Calculated results with some random noise added

When the N–Y complex (N(O)–Y(Hf)) in m-hafnium oxide is calculated with approximate DFT-HSE06 (remark: N_O(+5) may not be converged), the binding energy of the complex (N(O)••••• + Y(Hf)′ -> (N(O)–Y(Hf))••••, energy released on pairing) is 1.99 eV.